Surrogate-model predictions

Task: estimate the surrogate HSE06 result for the Se_O-Sr_Ge pair in rutile GeO2 (P42/mnm).
Answer: neutral-state association energy 1.88 eV

Task: estimate the ML-predicted HSE06 result for an O vacancy beside Cd replacing a La atom in A-type La2O3.
Answer: binding energy (Fermi level at mid-gap) 0.84 eV

Q: What does ML-estimated HSE06 give for a complex of zinc in place of one gallium atom and a Mn_i interstitial in β-Ga2O3?
A: The binding energy associated with Zn_Ga(-1) + Mn_i(+2) → Zn_Ga–Mn_i(+1) is 1.21 eV.

Q: What does ML-estimated HSE06 give for Re substituting for Mo paired with interstitial Mn in 2H-MoS2?
A: The defect-pair binding energy for Re_Mo(+1) + Mn_i(+1) → Re_Mo–Mn_i(+2) is 0.04 eV.